Estimated by a model fitted to DFT

Calculations on Sc on Hf's site next to interstitial Fe in HfZrO4 in Pc (an ordered alloy) with ML-predicted HSE06 yield an Eb for Fermi level at the host's own trapped hole's level (energy cost of separating the pair) of 0.69 eV.

With surrogate HSE06, we obtain for Si on O's site next to W on Hf's site in HfO2 in Pca21 an Eb for (Si_O–W_Hf)^-3 from Si_O^-2 + W_Hf^-1 (energy cost of separating the pair) of 0.91 eV.

Calculations on the tungsten–phosphorus complex (W_C–P_C) in 4H-SiC with estimated HSE06 yield an Eb for (P_C–W_C)^+1 from P_C^+1 + W_C^0 (energy cost of separating the pair) of 0.02 eV.

Calculations on the tin–sulfur complex (Sn_Al–S_O) in α-Al2O3 in R-3c with surrogate HSE06 yield an Eb for neutral pair from neutral constituents (energy cost of separating the pair) of 0.52 eV.

Calculations on the magnesium–barium complex (Mg_Zr–Ba_Zr) in monoclinic ZrO2 with ML-predicted HSE06 yield an Eb for neutral pair from neutral constituents (energy cost of separating the pair) of 1.62 eV.

Calculations on the cobalt–silver complex (Co_i–Ag_Si) in Si with ML-predicted HSE06 (remark: shallow levels aren't counted) yield a transition level ε(0/-1) measured from the VBM of 0.8 eV.

With surrogate HSE06, we obtain for the iodine–bromine complex (I_O–Br_O) in InGaZnO4 in P2/m (atomically ordered alloy) an Eb for Fermi level in the middle of the gap (energy cost of separating the pair) of -0.14 eV.

Calculations on the magnesium–carbon complex (Mg_In–C_In) in InP with ML-HSE06 yield an Eb for neutral pair from neutral constituents (energy cost of separating the pair) of 1.76 eV.